Compound  Symmetry  System  Theory  Remark  Result
film of Sb(0001) on Ti₂N(101) (anti-rutile type)  -  -  ML-r2SCAN+rVV10  this method failed a lab check  work of separation 1.94 J/m²
Bi3Tl on amorphous ZrO2  -  -  ML-r2SCAN  a learned potential made the glass  unrelaxed work of separation 0.26 J/m²
film of CuZn(110) on ThO₂(111) (fluorite type)  -  -  ML-r2SCAN+rVV10 with HSE06 band edges  -  electron barrier 2.68 eV
film of CuPd(110) on TaN-ended TaN(0001) (ε-TaN structure)  -  -  ML-r2SCAN+rVV10  this method failed a lab check  work of separation 2.38 J/m²
ZnSnO3  R3c  In on Sn's site  ML-r2SCAN with HSE06 band edges  further charges may be stable  transition level above valence band (+1/0) 0.40 eV
ML PdS₂/Co(101̄0)  -  -  ML-r2SCAN+rVV10  -  unrelaxed work of separation 2.86 J/m²
amorphous silicon phosphorus oxynitride (P/(Si+P) = 0.18, N/(N+O) = 0.58)  -  -  ML-r2SCAN with HSE06's shift  a learned potential made the glass; this method failed a lab check  predicted Tauc gap 5.02 eV
MnPd₂Au₆  No. 12  -  ML-LDA  -  bulk modulus 186 GPa
ML ZrSe₂/Ti₂CCl₂  -  -  ML-r2SCAN+rVV10  -  unrelaxed work of separation 0.24 J/m²
LiTi₂O₄  No. 12  -  ML-r2SCAN+U  -  electron effective mass 2.71 electron masses
CaZrO3/La0.5Bi0.5GaO3 on PbZr0.5Ge0.5O3(001)  -  -  an ML model of a dielectric-dependent hybrid with spin–orbit coupling  this method failed a lab check  hole barrier from the first layer into the second -1.03 eV
NdGdAl₂O₆  No. 155  -  ML-r2SCAN  -  bulk modulus 209 GPa
a-Si₀.₄₅P₀.₃₈Al₀.₁₇O₂.₁  -  -  ML-r2SCAN with HSE06's shift  a learned potential made the glass; this method failed a lab check  predicted Tauc gap 7.54 eV
PdCo₂F₆  No. 136  -  ML-r2SCAN+U and HSE06  -  electronic permittivity 2.71
CuS₂O₇  No. 2  -  ML-r2SCAN  -  hole mass 11.5 m_e
ML BiOCl/Al(100)  -  -  ML-r2SCAN+rVV10 with HSE06 band edges  this method failed a lab check  electron barrier -0.20 eV